| Formula | Space group | System | Method | Remark | Result |
|---|---|---|---|---|---|
| Zr(0001)/MoTe₂ monolayer junction | - | - | ML-r2SCAN+rVV10 with HSE06 band edges | this method failed a lab check | electron barrier height 0.58 eV |
| LaPt₃Si | I4mm | (312) surface | ML-r²SCAN | - | workfunction 3.96 eV |
| BaCaSc2F10 | I213 | - | ML-r²SCAN | - | modulus of elasticity in shear 30.8 GPa |
| amorphous hafnium titanium tantalum oxide (Hf₀.₆₁Ti₀.₂Ta₀.₁₉O₂.₀₉₅) | - | - | ML-r²SCAN | a learned potential made the glass | static dielectric constant 20.6 |
| Ag₁₆Cd₇FeSn₈Se₂₄S₈ | Cm | - | ML-r2SCAN, without spin-orbit coupling, over all directions | - | CBM effective mass 0.128 m_0 |
| Nd2NiIrAs | P21/m | - | ML-r²SCAN | - | intraband plasma frequency 2.52 eV |
| Sr₃SbN | Pm-3m | - | ML-r2SCAN+rVV10 | - | modulus of elasticity in shear 42.2 GPa |
| Ba₂Al(PO₄)₂(OH) | P1 | - | ML-HSE06 | - | electronic dielectric constant 2.60 |
| Sr₂AgPtO₆ | Immm | (011) surface | ML-r²SCAN | - | surface energy σ 0.86 J m⁻² |
| HgInAsS | R3m | (11-20) surface | ML-r²SCAN | - | ionisation energy 5.41 eV |
| CaLaBiHfO₆ | R3 | (11-20) surface | ML-r²SCAN | - | ionisation energy 5.54 eV |
| AgVTeO₆ | Aea2 | - | ML-r2SCAN+U | - | modulus of elasticity in shear 38.7 GPa |
| Zn(10-10)/GaS monolayer junction | - | - | ML-r2SCAN+rVV10 with HSE06 band edges | this method failed a lab check | electron barrier height 0.74 eV |
| film of HfMn on a-HfSiO₄ | - | - | ML-r²SCAN | a learned potential made the glass | work of separation with slabs frozen at the interface geometry 2.54 J m⁻² |
| A-type sesquioxide-type La₂O₃(0001)/Pb(001) interface | - | - | ML-r2SCAN+rVV10 with HSE06 band edges | - | electron barrier height 2.27 eV |
| monolayer phosphorene on Co(0001) | - | - | ML-r2SCAN+rVV10 with HSE06 band edges | this method failed a lab check | electron barrier height 0.57 eV |
| ZnGa2S4 | I4/mmm | - | ML-r2SCAN and r2SCAN+rVV10 | - | ε(0) 14.0 |
| rock salt-type KCl(001)/Ta(110) interface | - | - | ML-r2SCAN+rVV10 with HSE06 band edges | - | electron barrier height 1.86 eV |
| film of PtSb(10-10) on LiTaO₃(11-20) | - | - | ML-r2SCAN+rVV10 with HSE06 band edges | this method failed a lab check | electron barrier height 1.37 eV |
| Ca₄V₆O₁₉ | I23 | - | ML-r²SCAN | without LO-TO splitting | highest phonon wavenumber at q = 0 (without LO–TO splitting) 943 1/cm |
| film of crystalline W₃ZrC₄ on a-Al₂O₃ | - | - | ML-r²SCAN | a learned potential made the glass | work of separation with slabs frozen at the interface geometry 1.31 J m⁻² |
| Ni host with Zn solute at T = 650 K | - | - | ML-r²SCAN | - | Gibbs energy of GB segregation -0.17 eV |
| amorphous S52Sr39Ti9 oxynitride with 17% N | - | - | ML-HSE06 | a learned potential made the glass | estimated electronic band gap taking tail states into account 3.70 eV |
| CoZn | Pm-3m | (110) surface | ML-r²SCAN | - | workfunction 4.72 eV |
| GaAs/CdₓMg₁₋ₓS (x = 0.1875) heterostructure, pseudomorphic on In₀.₆₂₅Al₀.₃₇₅As(001) | - | - | ML-HSE06 + SOC | this method failed a lab check | valence band offset (first layer relative to the second layer) 2.16 eV |
| Y₃Fe₃C | Fd-3m | v_Fe⁰, Fe-rich limit | ML-r²SCAN | - | defect formation enthalpy ΔHf 1.25 eV |
| CuGaS₂(110) on a BAs(110) substrate | - | - | ML-r2SCAN+rVV10 with HSE06 band edges | - | valence band offset (film relative to the substrate) -0.88 eV |
| Ti₃PdO₈ | P-42₁m | (110) surface | ML-r²SCAN | - | ionisation energy 7.26 eV |
| amorphous yttrium silicon oxide (Y₀.₆Si₀.₄O₁.₇) | - | - | ML-HSE06 | a learned potential made the glass | estimated electronic band gap taking tail states into account 5.55 eV |
| largely disordered Y3Tl on amorphous ZrO2 | - | - | ML-r²SCAN | a learned potential made the glass; this method failed a lab check | effective work function of the metal on the dielectric 3.51 eV |
| Mg₂BeTe₃ | Cc | - | ML-QSGW | - | estimated electronic band gap 4.17 eV |
| LiSrMgGeO₄F | Fmmm | (111) surface | ML-r²SCAN | - | ionisation energy 5.48 eV |